Surrogate-model predictions

With estimated HSE06, we obtain for the nearest-neighbour pair of one Zn atom in an interstitial position and substitutional Sb on the Zn site in wurtzite ZnO a binding energy (positive if they attract) (Sb_Zn(+2) + Zn_i(+2) → Sb_Zn–Zn_i(+4)) of -1.81 eV.
With ML-predicted HSE06, we obtain for the 1NN complex of substitutional N on the O site with Nb at a site normally held by Mg in MgO [Fm-3m] a binding energy (positive if they attract) (N_O(-1) + Nb_Mg(+1) → N_O–Nb_Mg(0)) of 1.15 eV.
Calculations on a Zn_W substitution beside O substituting for Se in 2H-WSe2 with surrogate HSE06 yield a defect-pair binding energy for O_Se(0) + Zn_W(-1) → O_Se–Zn_W(-1) of 0.39 eV.
With ML-estimated HSE06, we obtain for a complex of a N_C substitution and a Sr atom occupying a C site in 4H-SiC a stabilization energy of the pair in N_C(+1) + Sr_C(0) → N_C–Sr_C(+1) of 0.89 eV.
Calculations on Sr on Al's site next to interstitial O in alpha-Al2O3 [R-3c] with surrogate HSE06 yield a binding energy for E_F pinned at the valence band's top of 0.57 eV.
With estimated HSE06, we obtain for P on O's site next to a vacancy of Hf in baddeleyite-type HfO2 a stabilization energy of the pair in P_O(+5) + v_Hf(0) → P_O–v_Hf(+5) of 7.29 eV.
With estimated HSE06, we obtain for one Te atom in place of a host Si atom in the first coordination shell of substitutional Cd on the Si site in c-Si a neutral-state association energy of 2.77 eV.
Calculations on the nearest-neighbour configuration of Zr occupying one Si site and substitutional K on the Si site in α-quartz SiO2 with ML-estimated HSE06 yield a binding energy (attraction positive) for K_Si(+1) + Zr_Si(0) + h⁺ → K_Si–Zr_Si(+2) of 1.08 eV.
Calculations on K on B's site next to Mg on B's site in hexagonal BN with surrogate HSE06 yield a reaction energy gain for K_B(-2) + Mg_B(-1) → K_B–Mg_B(-3) of -0.79 eV.
With ML-predicted HSE06, we obtain for Na occupying one Zr site paired with Mg occupying one Hf site at nearest-neighbour distance in HfZrO4 [Pc] (an ordered alloy) a binding energy evaluated at mid-gap of -0.79 eV.
Calculations on a complex of a B_In substitution and boron at an indium site in c-In2O3 with ML-HSE06 yield a binding energy associated with B_In(+1) + B_In(+1) → B_In–B_In(+2) of 0.56 eV.
Calculations on a defect pair of the W vacancy and a vanadium interstitial defect in 2H-tungsten disulfide with ML-HSE yield a binding energy E_b (positive = bound) for (V_W–vanadium_i)^1- from V_W^2- + vanadium_i^1+ of 3.48 eV.
Calculations on O at a N site next to a S atom occupying an O site in Si2N2O [Cmc21] with ML-HSE06 yield an association energy for O_N(-3) + S_O(0) → O_N–S_O(-3) of 0.8 eV.
Calculations on a single As atom replacing Ge immediately neighbouring the Cl_i defect in diamond-cubic Ge with ML-predicted HSE06 yield an energy gain upon As_Ge(+1) + Cl_i(+1) → As_Ge–Cl_i(+2) of -0.15 eV.
Calculations on a complex of scandium in place of one zirconium atom and a Zr_i interstitial in monoclinic ZrO2 with surrogate HSE06 yield a binding energy when E_F lies at the host's own trapped hole's level of 0.91 eV.
Calculations on a single Al atom replacing Ge next to an extra Li atom between lattice sites in α-quartz GeO2 with ML-estimated HSE06 yield a binding energy in the neutral charge state of 4.98 eV.